Estimates, from a fitted model

compound | ML-estimated optical refractive index
CdSe0.24S0.76, 2.38
Ba16C2O24Sr3Zn, 1.89
MnBiTe2I (C2/m), 3.78
InMg2N4Nb (Pmn21, #31), 2.38
SrLaInO4, 2.03
Ba2Cr3K2Se12, 2.77
CdAg4P2, 3.37
Al2SiO4F2H0.09, 1.59
F9H8IrN5Zn6, 1.67
Mg0.13SeZn0.87, 2.42
K2Mn2O12Se3, 1.68
F3FeH2O2Pb, 1.85
ammonium hexachloropalladate(IV), 1.77
Bi3Ca4LuO10, 2.14
CsGdO8Te2, 1.85
O8PdS2Sr2, 1.70